Formula, Space group, System, Method, Remark, Result
CuZnZr, No. 63, "single Cu ↔ Zn site swap, charge: 0", ML-r2SCAN, -, swap energy ΔE_swap for two nearby atoms 0.20 eV
"Pnnm CrB₄(101)/Fm3̄m Li₂O(111) interface, coincidence cell 2", -, -, ML-r²SCAN+rVV10, this method failed a lab check, work of interfacial separation 0.68 J/m2
film of Pm3̄m TmMg(100) on Cmcm InI(010), -, -, ML-r²SCAN+rVV10 with HSE06 band edges, this method failed a lab check; 4f levels left out, Schottky barrier to the conduction band 0.51 eV
Ac₃S₈Tl₄Y, No. 166, (202̄5) surface, an ML model of the study of adsorption in HSE06+D4 (starting from r²SCAN+rVV10's structures), -, energy of adsorption of CO from the D4-corrected HSE06 hybrid functional -0.44 eV